ML-r²SCAN predicts that a neutral F monovacancy (V_F) in tetragonal Sr₂Na₃F₇ (I4/mmm) (F-rich) has a unrelaxed formation energy of 6.3 eV.